Surrogate-model predictions for real and hypothetical materials.

At the ML-DFT (r2SCAN) level, amorphous Ni68Ti9Ta13P10 (remark: a learned potential made the glass) shows a material density of 9.8 g/cm³.

According to ML-r²SCAN with HSE06 band edges, C_N in Zn₂AlO₂N (Cmc2₁) (remark: further charges may be stable) has an acceptor level (0/-) above Ev of 2.3 eV.

At the ML-r²SCAN+rVV10 level, amorphous Sn51Zn43In6 oxide (remark: a learned potential made the glass) shows a material density of 6.3 g/cm³.

At the ML-DFT (r2SCAN) level, the (611) surface of Ce3O4 (I-43d) shows an E_surf of 0.9 J/m2.

At the ML-DFT (r2SCAN) level, LiBaZnInF₆ (F4̄3m) shows a mh* of 2.2 m₀.

At the ML-r²SCAN with HSE06 band edges level, the V₃Pt–AlN (0001̄) interface (remark: this method failed a lab check) shows a barrier height ΦBn of 2.3 eV.

According to ML-r²SCAN+rVV10, C₂₀H₁₃BrO₅ (P1̄) has a mh* of 9 m₀.

According to ML-DFT (r2SCAN), Sr₆Te₃SeS₂ (Immm) (remark: without LO-TO splitting) has a highest optical phonon frequency at Γ of 211 1/cm.

At the ML-DFT (r2SCAN) level, Ac₂NpO₆ (Pnnm) shows an E_f of -3.5 eV per atom.

According to ML-r²SCAN with HSE06's shift, amorphous Zr83Sc17 oxynitride with 20% N (remark: a learned potential made the glass; this method failed a lab check) has an estimated Eg (Tauc) of 3.6 eV.

At the ML-DFT (r2SCAN) level, the (001) surface of VCr₆Mn₂ (C2/m) shows a work function Φ of 4.1 eV.

According to ML-hybrid DFT (HSE06), C on N's site in Th4Br3N4Cl (R-3) (remark: further charges may be stable) has a donor level (+/0) above Ev of 1.1 eV.

According to ML-r²SCAN+rVV10, glassy ZrO₂–BaO (72 mol% ZrO₂, 28 mol% BaO) (remark: a learned potential made the glass) has a material density of 5.3 g/cm³.

According to ML-r²SCAN+rVV10, RbNa2CeCl8 (P-1) has an estimated band-gap energy of 0.7 eV.

According to ML-DFT (r2SCAN), Ca₂NH (R3̄m) has an ion-clamped dielectric constant of 4.9.

At the ML-DFT (r2SCAN) level, SrLa₄Si₃O₁₃ (P2/c) shows an E_f of -3.6 eV per atom.

According to ML-DFT (r2SCAN), the (311̄) surface of Y₂Ti₂N₃ (C2/m) has a work function Φ of 2.8 eV.

According to ML-DFT (r2SCAN), Ca8HfVAs5N5 (P21/m) has a bulk modulus B of 66 GPa.

According to ML-HSE06 on a learned potential's paths, migration of the O vacancy in C₁₅H₁₄O₅S (P1̄) (ion charge: 1, path: the easiest) has a migration energy of 1.0 eV.

At the ML-r²SCAN+rVV10 level, glassy Si₁₇As₂₄Sb₁Se₅₈ (at.%) (remark: a learned potential made the glass) shows a Young's modulus of elasticity of 14 GPa.

According to ML-DFT (r2SCAN), Os₃H (P6₃22) has an elastic shear modulus of 213 GPa.

At the ML-DFT (r2SCAN) level, Y₂Rh₄ZnIn₃ (P4̄m2) shows a Drude plasma frequency of 3.8 eV.

At the ML-DFT (r2SCAN) level, Pd₄InSn (Pmc2₁) shows an elastic shear modulus of 37 GPa.

According to ML-r²SCAN+rVV10 with HSE06 band edges, the orthorhombic Cu₃Sn (001)/cubic GaSb (100) contact (remark: this method failed a lab check) has a barrier height ΦBn of 0.6 eV.

According to an ML model of a dielectric-dependent hybrid with spin–orbit coupling, the interface of β-Al₀.₅In₀.₂₅Ga₁.₂₅O₃ with β-Ga₁.₂₅Al₀.₇₅O₃ (substrate: β-Al₀.₂₅Ga₁.₇₅O₃(001)) (remark: this method failed a lab check) has a valence-band edge of β-Al₀.₅In₀.₂₅Ga₁.₂₅O₃ above that of β-Al₀.₇₅Ga₁.₂₅O₃ of 0.1 eV.

According to ML-DFT (r2SCAN), Ba7Mg14VMo (P-6m2) has an intrinsic resistivity at 300 K of 110 μΩ·cm.

According to ML-DFT (r2SCAN), a-Ni₆₈Ir₃₂ (at.%) (remark: a learned potential made the glass) has a material density of 14.0 g/cm³.

According to ML-r²SCAN+rVV10, the AgMg (110)/MoN (101̄1) interface (remark: this method failed a lab check) has a work of separation of 2.3 J/m2.

At the ML-r²SCAN+rVV10 level, V₃H₃Ir₂I₆Br₁₈ (P3̄) shows a mh* of 4 m₀.

According to ML-r²SCAN with HSE06 band edges, Hᵢ in YSc₃Se₆ (P2₁/m) (remark: further charges may be stable) has a donor level (+/0) above Ev of 1.1 eV.

At the ML-DFT (r2SCAN) level, neutral V_Ba in Ba₄PtO₆ (R3̄c) (Ba-rich) shows a formation enthalpy of 6.0 eV.

At the ML-r²SCAN+rVV10 level, a tetragonal Sn (100)/cubic ScS (100) stack (remark: this method failed a lab check) shows a work of separation of 1.0 J/m2.